Crystal  Space group  Case  Theory  Remark  Result
rhombohedral LaGe4Se8  R-3m  -  ML-r2SCAN+rVV10  -  formation energy per atom -0.6 eV/atom
orthorhombic WCd2BaN4  Cmmm  -  ML-DFT-r2SCAN  -  average LTC at room temperature excluding isotope scattering, from r2SCAN Boltzmann transport calculations 3 W m-1 K-1
HfRu(CN)6  Fm-3m  (111) surface  ML-DFT-r2SCAN  -  E_vac − E_VBM 6.2 eV
a-Y0.48Al0.42Ga0.1O1.5  -  -  ML-DFT-r2SCAN  a learned potential made the glass  ΔE_form -3.3 eV/atom
Ga(010)/LaScO3(010) interface  -  -  ML-r2SCAN+rVV10  this method failed a lab check  interfacial work of separation 1.3 J m⁻²
a-Zn0.77In0.19Sn0.04O1.135  -  -  ML-DFT-r2SCAN  a learned potential made the glass  static dielectric constant ε0 13
Co2ZnPt3  P-3m1  -  ML-DFT-r2SCAN  -  B0 216 GPa
P4/nmm LaOBr(001) on Ibam SiS2(110)  -  -  ML-r2SCAN+rVV10  this method failed a lab check  interfacial work of separation 0.1 J m⁻²
KNa4CuO2Se  P4/mmm  -  ML-G0W0 with spin-orbit coupling  -  predicted energy gap 3.6 eV
GaSb/In0.875Al0.125P0.8125Sb0.1875 heterojunction on In0.125Al0.875Sb(001)  -  -  ML-HSE06 + spin-orbit coupling  this method failed a lab check  VBO (GaSb relative to In0.875Al0.125P0.8125Sb0.1875) 0.5 eV
CuMg2InTe2Se2  C2  (10-1) surface  ML-r2SCAN+rVV10  -  E_surf 0.5 J m⁻²
F-43m CdTe(100) on I-4 Cu2ZnSnS4(100)  -  -  ML-r2SCAN+rVV10 with HSE06 band edges  -  VBO (CdTe relative to Cu2ZnSnS4) 0.0 eV
YGa2(10-11) with a SrSn(010) overlayer  -  -  ML-r2SCAN+rVV10  this method failed a lab check  interfacial work of separation 1.1 J m⁻²
tetragonal Cr2Sr2OS2F2  I4/mmm  -  ML-r2SCAN+U and HSE06  -  electronic contribution to the dielectric constant 4.4
hexagonal MoS2  P6_3/mmc  rhenium-for-molybdenum substitution  ML-r2SCAN+rVV10 with HSE06 band edges  further charges may be stable  (0/+1) donor level above the valence band 1.1 eV
cubic GeSi7  P-43m  gallium-for-germanium substitution  ML-r2SCAN with HSE06 band edges  further charges may be stable  (-1/0) acceptor level above the valence band 0.0 eV